Properties predicted by machine learning for possibly hypothetical materials (not first-principles results)

interface between Cu3Au (111) and corundum-type Al2O3 (11−20)
functional: ML-r²SCAN+rVV10 with HSE06 band edges
n-type Schottky barrier height: 3.39 eV

interface between Cu (111) and YF3 (111)
functional: ML-r²SCAN+rVV10 with HSE06 band edges
n-type Schottky barrier height: 4.29 eV